Estimates for ideal, clean interfaces

According to ML-r2SCAN+rVV10, Pm-3m Sc3InN(100) on P4132 Nb3Al2C(100) has a separation work of 3.33 J/m².